Learned estimates of DFT results (not calculations):

PbZrO3 (Pbam), Nd on Pb's site | an ML model of the study of a defect (r2SCAN, against HSE06's band edges, with one trapped carrier's self-interaction removed) (remark: further charges may be stable) | ΔEf of the defect at midgap under optimal growth conditions for its formation: -0.02 eV